Machine-learning estimates, not calculations

fcc Cu (100) on a NaTl-type LiGa (111) substrate | ML-predicted r2SCAN+rVV10 | ideal work of separation (W_sep) 1.7 J/m²
trigonal PtS2 (0001) on an orthorhombic Ca2Sn (001) substrate | ML-predicted r2SCAN+rVV10 | ideal work of separation (W_sep) 1.1 J/m²
cubic VH2 (111) on a bcc W (111) substrate | ML-predicted r2SCAN+rVV10 | ideal work of separation (W_sep) 3.6 J/m²
tetragonal Ir3Si (110) on a monoclinic ZrTe3 (001) substrate | ML-predicted r2SCAN+rVV10 | ideal work of separation (W_sep) 2 J/m²
tetragonal Hf2Ge (112) on a trigonal Ti2O (01-11) substrate | ML-predicted r2SCAN+rVV10 | ideal work of separation (W_sep) 3 J/m²
orthorhombic K2PtS2 (001) on a tetragonal NiSi3P4 (100) substrate | ML-predicted r2SCAN+rVV10 | ideal work of separation (W_sep) 0.3 J/m²
Pm-3m MgAg(110) on Fm-3m DyH2(110) | ML-predicted r2SCAN+rVV10 | ideal work of separation (W_sep) 1.3 J/m²
IrO2 (101) with a Ca (111) overlayer | ML-predicted r2SCAN+rVV10 (remark: this method has passed no lab check, and failed one on pairs that react) | separation work 3.9 J/m²